Values estimated by a neural network for known or invented materials (not first-principles results):

ML-r²SCAN predicts that hexagonal ScCo6Si4 in No. 187 has a d ln M/d ln V of 7.1. ML-r2SCAN+U predicts that hexagonal Cr3FeO8 in No. 186 has a d ln M/d ln V of 0.3. ML-r²SCAN predicts that monoclinic Ni3Ga in No. 12 has a d ln M/d ln V of 1.8. ML-r²SCAN predicts that CuCr4S8 in R3m has a d ln M/d ln V of 1.0. ML-r2SCAN+U predicts that trigonal InCrMo2O8 in No. 164 has a d ln M/d ln V of 0.0. ML-r²SCAN gives trigonal Ti2NbFeCo2Au3 in No. 162 a d ln M/d ln V of 2.1. ML-r²SCAN gives rhombohedral RbCrF6 in No. 166 a d ln M/d ln V of 0.0. ML-r²SCAN predicts that TaAuMoIr in Pmmm has a d ln M/d ln V of 6.2. ML-r²SCAN predicts that cubic Mg2CoAl in No. 225 has a d ln M/d ln V of 1.8. ML-r²SCAN gives monoclinic MnIr2Se4 in No. 12 a d ln M/d ln V of 0.3. ML-r2SCAN+rVV10 predicts that Sr2NiP in R3m has a d ln M/d ln V of -0.5. ML-r²SCAN gives monoclinic Ni23P6 in No. 6 a d ln M/d ln V of 4.0.